Machine-learning estimates, not calculations

Formula & Space group & System & Functional & Result \\
\hline
hafnium zirconate (HfZrO$_{4}$) & No. 7 & Sr substitutional on Zr next to a Be substitutional on Zr (Sr$_{Zr}$–Be$_{Zr}$), alloy with ordered site occupancy & ML-hybrid DFT (HSE06) & binding energy for Be$_{Zr}$[0] + Sr$_{Zr}$[0] -> (Be$_{Zr}$-Sr$_{Zr}$)[0] (energy cost of separating the pair) 2.01 eV \\
4H-carborundum & No. 186 & S substitutional on C next to a Cl substitutional on C (S$_{C}$–Cl$_{C}$) & ML-predicted hybrid DFT (HSE06) & binding energy for Fermi level in the middle of the gap (energy cost of separating the pair) -1.38 eV \\
diamond-cubic Ge & Fd-3m & S on Ge's site next to interstitial Ni & ML-predicted hybrid DFT (HSE06) & binding energy for Fermi level in the middle of the gap (energy cost of separating the pair) 0.38 eV \\
m-hafnium dioxide & - & Sr substitutional on Hf next to an Al substitutional on Hf (Sr$_{Hf}$–Al$_{Hf}$) & surrogate hybrid DFT (HSE06) & binding energy for Fermi level at the host's own trapped hole's level (energy cost of separating the pair) 0.6 eV \\
beta-Ga2O3 & C2/m & Si on O's site next to interstitial F & surrogate hybrid DFT (HSE06) & binding energy for neutral defects (energy cost of separating the pair) 2.39 eV \\
h-boron nitride & P6_3/mmc & copper substituting for boron next to sodium substituting for boron & ML-estimated hybrid DFT (HSE06) & binding energy for Cu$_{B}$[1+] + Na$_{B}$[0] -> (Cu$_{B}$-Na$_{B}$)[1+] (energy cost of separating the pair) 1.9 eV \\
cubic diamond (carbon) & - & Li interstitial defect next to a H interstitial defect (Li$_{i}$–H$_{i}$) & ML-estimated hybrid DFT (HSE06) & binding energy for Fermi level at the conduction band minimum (energy cost of separating the pair) 2.13 eV \\
gallium(III) nitride (GaN) & - & Co interstitial defect next to an As substitutional on N (Co$_{i}$–As$_{N}$) & ML-estimated hybrid DFT (HSE06) & binding energy for As$_{N}$[1+] + Co$_{i}$[2+] -> (As$_{N}$-Co$_{i}$)[3+] (energy cost of separating the pair) 0.32 eV \\
β-Si3N4 & P63/m & Lu on Si's site next to Na on Si's site & ML-hybrid DFT (HSE06) & binding energy for neutral defects (energy cost of separating the pair) 1.25 eV \\
2H-tungsten disulphide & - & Nb substitutional on W next to a Ba substitutional on W (Nb$_{W}$–Ba$_{W}$) & ML-estimated hybrid DFT (HSE06) & binding energy for neutral defects (energy cost of separating the pair) 0.58 eV \\
m-zirconium oxide & - & Si substitutional on O next to an Ag substitutional on Zr (Si$_{O}$–Ag$_{Zr}$) & estimated hybrid DFT (HSE06) & binding energy for Ag$_{Zr}$[1-] + Si$_{O}$[6+] -> (Ag$_{Zr}$-Si$_{O}$)[5+] (energy cost of separating the pair) 3.41 eV \\
bixbyite In2O3 & Ia-3 & Ca on In's site next to interstitial Li & estimated hybrid DFT (HSE06) & binding energy for Ca$_{In}$[0] + Li$_{i}$[1+] -> (Ca$_{In}$-Li$_{i}$)[1+] (energy cost of separating the pair) 0.27 eV \\
corundum (aluminium oxide) & - & Ni interstitial defect next to a K interstitial defect (Ni$_{i}$–K$_{i}$) & ML-estimated hybrid DFT (HSE06) & binding energy for K$_{i}$[1+] + Ni$_{i}$[3+] -> (K$_{i}$-Ni$_{i}$)[4+] (energy cost of separating the pair) -1.01 eV \\
quartz (silicon dioxide) & No. 154 & K interstitial defect next to a K interstitial defect (K$_{i}$–K$_{i}$) & ML-estimated hybrid DFT (HSE06) & binding energy for neutral defects (energy cost of separating the pair) 3.9 eV \\
CuAu-I ordered InGaAs$_{2}$ & - & Y substitutional on In next to a Li substitutional on In (Y$_{In}$–Li$_{In}$), alloy with ordered site occupancy & estimated hybrid DFT (HSE06) & binding energy for Li$_{In}$[2-] + Y$_{In}$[0] -> (Li$_{In}$-Y$_{In}$)[2-] (energy cost of separating the pair) 0.01 eV \\
elemental silicon (Si) & - & substitutional Pd impurity next to a substitutional O impurity (Pd$_{Si}$–O$_{Si}$) & ML-predicted hybrid DFT (HSE06) & binding energy for O$_{Si}$[1+] + Pd$_{Si}$[1+] -> (O$_{Si}$-Pd$_{Si}$)[2+] (energy cost of separating the pair) 1.55 eV \\
gallium(III) arsenide (GaAs) & - & H interstitial defect next to a H interstitial defect (H$_{i}$–H$_{i}$) & ML-hybrid DFT (HSE06) & binding energy for neutral defects (energy cost of separating the pair) 2.78 eV \\
calcium difluoride (CaF$_{2}$) & No. 225 & Na interstitial defect next to a P substitutional on F (Na$_{i}$–P$_{F}$) & estimated hybrid DFT (HSE06) & binding energy for P$_{F}$[1-] + Na$_{i}$[1+] -> (P$_{F}$-Na$_{i}$)[0] (energy cost of separating the pair) 0.99 eV \\
anatase (titania) & - & Sn substitutional on Ti next to a Li substitutional on Ti (Sn$_{Ti}$–Li$_{Ti}$) & ML-estimated hybrid DFT (HSE06) & binding energy for Fermi level at the conduction band minimum (energy cost of separating the pair) 0.04 eV \\
cubic boron monoarsenide & No. 216 & S substitutional on As next to a K substitutional on B (S$_{As}$–K$_{B}$) & ML-hybrid DFT (HSE06) & binding energy for Fermi level at the valence band maximum (energy cost of separating the pair) 1.4 eV \\
rutile GeO2 & P42/mnm & Li on Ge's site next to Mo on Ge's site & ML-estimated hybrid DFT (HSE06) & binding energy for Li$_{Ge}$[2-] + Mo$_{Ge}$[2+] -> (Li$_{Ge}$-Mo$_{Ge}$)[0] (energy cost of separating the pair) 2.41 eV \\
rutile stannic oxide & - & Mg substitutional on Sn next to a Br substitutional on O (Mg$_{Sn}$–Br$_{O}$) & surrogate hybrid DFT (HSE06) & binding energy for Fermi level at the conduction band minimum (energy cost of separating the pair) 1.62 eV \\
zinc(II) oxide (ZnO) & - & N interstitial defect next to a Ga substitutional on O (N$_{i}$–Ga$_{O}$) & estimated hybrid DFT (HSE06) & binding energy for Fermi level at the conduction band minimum (energy cost of separating the pair) 0.16 eV \\
2H-molybdenum(IV) sulfide & - & F interstitial defect next to a P substitutional on Mo (F$_{i}$–P$_{Mo}$) & surrogate hybrid DFT (HSE06) & binding energy for P$_{Mo}$[1-] + F$_{i}$[1-] -> (P$_{Mo}$-F$_{i}$)[2-] (energy cost of separating the pair) -0.23 eV \\
zinc-blende SiGe & - & vacant Ge site next to a Bi substitutional on Ge (Va$_{Ge}$–Bi$_{Ge}$), alloy with ordered site occupancy & ML-estimated hybrid DFT (HSE06) & binding energy for Bi$_{Ge}$[1+] + Va$_{Ge}$[1-] -> (Bi$_{Ge}$-Va$_{Ge}$)[0] (energy cost of separating the pair) 0.81 eV \\
indium(III) phosphide (InP) & - & I substitutional on P next to an I substitutional on P (I$_{P}$–I$_{P}$) & ML-predicted hybrid DFT (HSE06) & binding energy for I$_{P}$[0] + I$_{P}$[2+] -> (I$_{P}$-I$_{P}$)[2+] (energy cost of separating the pair) -0.03 eV \\